Rough figures, taken from calculations and perturbed at random

Crystal & Space group & Case & Functional & Remark & Result \\
\hline
monoclinic HfO2 & P21/c & Si on Hf's site next to interstitial F & approximate hybrid DFT (HSE06) & some electrons of Si_Hf–F_i(-3) may be the host's own; Si_Hf–F_i can rearrange into a lower defect & transition level above valence band (-1/-3) 5.34 eV \\
low quartz (silicon(IV) oxide) & - & Vac(O)–Hf(Si) center & approximate hybrid DFT (HSE06) & Hf_Si–v_O(+2) may not be converged & binding energy (positive if they attract) (Fermi level at the valence band's top) 1.87 eV \\